# Approximate values from a learned model for known or invented materials

Q: What does ML-HSE06+SOC give for the interface of InGaP (81.25% In) with InGaP (56.25% In) (substrate: InAs0.875Sb0.125(001)) (remark: this method failed a lab check)?
A: The hole barrier from the first layer into the second is -0.10 eV.

Q: What does ML-r2SCAN+rVV10 give for Ba(110) on MgF2(101) (rutile structure) (remark: this method failed a lab check)?
A: The work of separation is 0.62 J/m².

Task: estimate the ML-r2SCAN+rVV10 with HSE06 band edges result for a B-on-S antisite defect in CaB4S7 [Pmn2_1] (in the growth limit that most favours this defect) (remark: further charges may be stable).
Answer: formation energy with Fermi level in mid gap 2.46 eV

Q: What does ML-HSE06 hybrid DFT give for La3ScNb2Ge2N10 [P2_1/c]?
A: The estimated band gap is 2.31 eV.

Task: estimate the ML-r2SCAN+rVV10 result for amorphous Ge-S-Te (36 at.% S and 14 at.% Te, balance Ge) (remark: a learned potential made the glass).
Answer: density 4.26 g/cm³

Q: What does ML-r2SCAN+rVV10 give for amorphous Ta73Si19Al8 oxide (remark: a learned potential made the glass)?
A: The Young's modulus is 84 GPa.

Q: What does ML-r2SCAN+rVV10 with HSE06 band edges give for the TiN(100)/single-layer SnSe junction (remark: this method failed a lab check)?
A: The electron barrier is 0.09 eV.

Task: estimate the ML-r2SCAN meta-GGA result for CaLa2Ge6S3 [P63/mmc].
Answer: bulk modulus 67 GPa

Q: What does ML-r2SCAN with HSE06 band edges give for interstitial Se in ZnBe2Se3 [Cc] (remark: further charges may be stable)?
A: The transition level above valence band (+1/0) is 0.54 eV.

Q: What does an ML model of the study of adsorption in HSE06 (starting from r2SCAN's structures) give for the (001) surface of SrLu2O4 [Pnma]?
A: The adsorption energy of F by HSE06 is 0.21 eV.

Task: estimate the ML model of a learned potential result for amorphous silicon yttrium magnesium oxide (Y/(Si+Y+Mg) = 0.35, Mg/(Si+Y+Mg) = 0.13).
Answer: density 3.49 g/cm³

Q: What does ML-r2SCAN+rVV10 give for bilayer CrFCl (remark: this method failed a lab check)?
A: The work of separation is 0.236 J/m².

Q: What does ML-r2SCAN with HSE06 band edges give for an Al-for-Mg substitution in MgZnSeS [P3m1] (in the growth limit that most favours this defect) (remark: further charges may be stable)?
A: The formation energy with Fermi level in mid gap is -0.61 eV.

Task: estimate the ML-DD-RSH-CAM result for an O-for-As substitution in As2S3 [P2_1/c] (remark: further charges may be stable).
Answer: transition level above valence band (0/-1) 1.54 eV

Q: What does ML-HSE06 hybrid DFT give for RaBrF [P4/nmm]?
A: The estimated band gap is 6.08 eV.

Q: What does ML-r2SCAN meta-GGA give for SmPd2Ga2 [I4/mmm]?
A: The formation energy is -0.85 eV/atom.